Surrogate-model predictions

surrogate r²SCAN+rVV10 gives Sb<sub>2</sub>Se<sub>3</sub> (101) covered by Hf<sub>5</sub>Si<sub>3</sub> (10-10) (remark: this method failed a lab check: work of separation) a work of separation of 2.72 J/m².
surrogate r²SCAN+rVV10 gives I41/amd Sn(100) on I-42d MgGeP2(110) (remark: this method failed a lab check: work of separation) a work of separation of 0.82 J/m².